Estimates, from a fitted model

# ML-estimated highest phonon frequency [cm⁻¹]; ML-estimated rigidity modulus [GPa]
NiBa2SeO6 = 790 44.1
K2NaMnC6N6 = 2100 10.7
Co0.5Fe0.5CO3 = 1400 47.8
Ca2MgMoO6 = 800 77
SrGeSi3Se9 (P-6c2) = 480 15.7
Cr2LiK3O8 = 960 14.1
Na3ReO4 = 690 37.3
In7Ca6As8P3 = 300 30.6
La2MgPtO6 = 680 70
Co0.13Cu0.87Fe2O4 = 680 59
Fe0.08Ga9.92S14O = 520 24.3
Sr2OSeO3 = 780 29.2
CrCs2S4 = 540 6.6
KFC2Cl2 = 1400 5.6